Machine-learning estimates for known or invented materials.

According to ML-r2SCAN, a-Co₀.₃₅Fe₀.₂₆Nb₀.₀₉B₀.₃ (remark: a learned potential made the glass; the modulus is about 15% above a fully relaxed glass's) has a Young's modulus of 203 GPa. According to ML-r²SCAN+rVV10 with HSE06 band edges, the NiTe₂/ML WSSe (Se side down) contact (remark: this method failed a lab check) has an electron barrier of 1.25 eV. According to an ML model of the study of a defect (r²SCAN, against HSE06's band edges), interstitial H in Cd2SnAs4 (Pnma) (remark: further charges may be stable) has a defect's formation energy in mid-gap, under the growth that favours it of 1.32 eV. At the ML-r2SCAN level, the Cu₂MgS₃(010) surface (Cc, #9) shows a work function of 5.80 eV. At the ML-r2SCAN level, the La₃MgRh₈(11-20) surface (R3m, #160) shows a work function of 3.61 eV. According to ML-r²SCAN with hybrid band edges, amorphous Ga₀.₇Ba₀.₃O₁.₃₅ on AlGaAs₂ (remark: a learned potential made the glass; this method failed a lab check) has an electron barrier of 0.05 eV. At the ML-r2SCAN level, the BaSrBiTbO₆(10-10) surface (P6₃mc, #186) (remark: 4f levels left out) shows an ionization energy of 4.64 eV. At the ML-r2SCAN level, a neutral sulfur monovacancy (V_S) in Cr₂GeS (R-3m, #166) (sulfur-rich environment) shows a formation energy of 3.16 eV. According to ML-r2SCAN, amorphous SiO2/HfO2 with an oxide layer of 75% Sm and 25% Yb (remark: a learned potential made the glass; this method failed a lab check; the HfO2 is largely crystalline) has a threshold shift of -0.443 V. At the ML-r2SCAN level, amorphous Al₂O₃ with a CaV metal gate (remark: a learned potential made the glass; this method failed a lab check) shows an effective work function of 3.27 eV. At the ML-r²SCAN with HSE06 band edges level, ScB2 on GaAs(001) (remark: this method failed a lab check) shows an electron barrier of 0.39 eV. According to ML-r²SCAN+rVV10, Be6BPO4N4 (Pnma) (remark: without LO-TO splitting) has a highest zone-center phonon of 1227 cm⁻¹.